These calculated values have been blurred a little, so none is exact.

The approximate r²SCAN with HSE06 band edges data give the hole Schottky barrier for ZrGe2 on ZnO(000-1) (remark: this method failed its lab check) as 1.64 eV.
The approximate r²SCAN with HSE06 band edges result for the hole Schottky barrier of the Sc5Si3/Si(001) interface, with segregated W (remark: this method failed its lab check) is about 0.46 eV.
Turning to an Al gate on ZrO2 (remark: a learned potential made the glass; doubtful), the approximate r²SCAN with HSE06 band edges hole Schottky barrier amounts to about 4.56 eV.
Turning to body-centered tetragonal In(110) on top of hexagonal CdS(11-20) (remark: this method failed a lab check: a barrier's change between two metals on one substrate), the approximate r²SCAN+rVV10 with HSE06 band edges hole Schottky barrier amounts to about 1.6 eV.
The hole Schottky barrier that approximate r²SCAN with HSE06 band edges assigns to Re2P on β-Ga2O3(001) (remark: this method failed its lab check) is 4.0 eV.
We consider the TiSi2/Si(001) interface, with segregated Zn (remark: this method failed its lab check), for which the approximate r²SCAN with HSE06 band edges hole Schottky barrier is about 1.2 eV.
